Surrogate-model predictions

We ran estimated r2SCAN+rVV10 on cubic GeTe(100) with an orthorhombic YGe(001) overlayer (remark: this method failed a lab check: work of separation) and found that its separation work is 1.24 J/m².
We ran estimated r2SCAN+rVV10 on orthorhombic Y4C5(110) with a tetragonal YSi2(103) overlayer and found that its separation work is 1.66 J/m².
We ran estimated r2SCAN+rVV10 on a TiN(001) coating on Ti-terminated Mn5Si3-type Ti5Si3(0001) (remark: this method has passed no lab check, and failed one on pairs that react) and found that its ideal work of separation (W_sep) is 2.24 J/m².
When a Co(0001) coating on CrB-type YSi(010) is calculated with estimated r2SCAN+rVV10 (remark: this method has passed no lab check, and failed one on pairs that react), the ideal work of separation (W_sep) is 2.71 J/m².
We ran estimated r2SCAN+rVV10 on orthorhombic V3B4(001) with a cubic AcH2(111) overlayer and found that its separation work is 1.99 J/m².
When hexagonal Sc5Ge3(10-10) with an orthorhombic TiGe2(111) overlayer is calculated with estimated r2SCAN+rVV10, the separation work is 2.67 J/m².
We ran estimated r2SCAN+rVV10 on cubic ZnAl2S4(100) with a cubic Gd2Ti2O7(100) overlayer and found that its separation work is 1.59 J/m².
When P4/nmm LaSF(001) on P4/nmm NdSF(001) is calculated with estimated r2SCAN+rVV10, the separation work is 1.32 J/m².
When I4/mmm In(101) on Pnnm CuSe2(101) is calculated with estimated r2SCAN+rVV10, the separation work is 0.87 J/m².
When cubic Ni(110) with a tetragonal Hf3Ge2(110) overlayer is calculated with estimated r2SCAN+rVV10, the separation work is 4.56 J/m².
When P-3m1 Ta2C(10-10) on I-43d Cu15Si4(100) is calculated with estimated r2SCAN+rVV10, the separation work is 4.59 J/m².
We ran estimated r2SCAN+rVV10 on tetragonal MnIr(101) with a tetragonal CoPt(001) overlayer and found that its separation work is 4.62 J/m².
When orthorhombic Ca2Ge(100) with a hexagonal Pt2B(0001) overlayer is calculated with estimated r2SCAN+rVV10 (remark: this method failed a lab check: work of separation), the separation work is 1.85 J/m².
We ran estimated r2SCAN+rVV10 on orthorhombic CoB(001) with a tetragonal In(110) overlayer and found that its separation work is 2.64 J/m².
When tetragonal NbRu(111) with a tetragonal Pa(101) overlayer is calculated with estimated r2SCAN+rVV10, the separation work is 5.23 J/m².
When tetragonal In(001) with a cubic PtIn2(111) overlayer is calculated with estimated r2SCAN+rVV10, the separation work is 1.28 J/m².